Surrogate-model predictions

Crystal	Theory	Remark	Work of separation [J m-2]
hexagonal Pm(0001) on top of cubic NdSe(100)	ML-estimated r2SCAN+rVV10	-	1.5
tetragonal YB4(001) on top of orthorhombic Ba2ZnSb2(010)	ML-estimated r2SCAN+rVV10	this method failed a lab check: work of separation	2.3
antifluorite Li2O(111) on top of scheelite-type CaZnF4(101)	ML-estimated r2SCAN+rVV10	-	0.9
Fm-3m LaS(100) on P4/mmm MnPd(001)	ML-estimated r2SCAN+rVV10	-	2
α-Al(100) on top of cubic ZrRu(111)	ML-estimated r2SCAN+rVV10	-	4.4
orthorhombic BaGeO3(001) on top of tetragonal InPS4(100)	ML-estimated r2SCAN+rVV10	-	0.3
Li(110) on Zr-ended ZrB2(0001) (aluminium diboride structure)	ML-estimated r2SCAN+rVV10	this method has passed no lab check, and failed one on pairs that react	2.1
Cmce CoGe2(201) on I4/mcm CoSn2(110)	ML-estimated r2SCAN+rVV10	-	1.6
δ-Ni2Si(100) on top of α-Th(100)	ML-estimated r2SCAN+rVV10	-	3.9
orthorhombic CuSbS2(001) on top of monoclinic Ba2ZnO3(001)	ML-estimated r2SCAN+rVV10	-	0.8
antifluorite K2S(110) on top of orthorhombic Rh2O3(001)	ML-estimated r2SCAN+rVV10	-	1.6
hexagonal WC(10-10) on top of tetragonal WB(001)	ML-estimated r2SCAN+rVV10	-	4.6
tetragonal Ta2Se(001) on top of orthorhombic Ag2GeS3(100)	ML-estimated r2SCAN+rVV10	this method failed a lab check: work of separation	0.4
tetragonal Pd4Se(110) on top of kesterite Cu2ZnSnS4(100)	ML-estimated r2SCAN+rVV10	this method failed a lab check: work of separation	2.2
I4/mmm Ba2SnO4(001) on R-3m RbYS2(0001)	ML-estimated r2SCAN+rVV10	-	0.2
Td-TaIrTe4(001) on top of hexagonal CuS(0001)	ML-estimated r2SCAN+rVV10	-	0.8
cubic GaSb(110) on top of monoclinic As2Se3(010)	ML-estimated r2SCAN+rVV10	-	0.4
orthorhombic CrB(010) on top of cubic CoSi(110)	ML-estimated r2SCAN+rVV10	-	3.9
hexagonal C(0001) on top of cubic TiIr3(111)	ML-estimated r2SCAN+rVV10	-	0.8
hexagonal AuSn(0001) on top of orthorhombic GeS(100)	ML-estimated r2SCAN+rVV10	this method failed a lab check: work of separation	0.9
cubic Laves phase ZrW2(110) on top of β-Ba2TiO4(10-1)	ML-estimated r2SCAN+rVV10	this method failed a lab check: work of separation	1.9
orthorhombic Sb2S3(100) on top of cubic Na2Se(110)	ML-estimated r2SCAN+rVV10	-	0.3
β-Mo2N(001) on top of face-centered cubic Ag(100)	ML-estimated r2SCAN+rVV10	-	2.4
P63/mmc Ti2GaN(0001) on Pm-3m NdHg(110)	ML-estimated r2SCAN+rVV10	-	2.8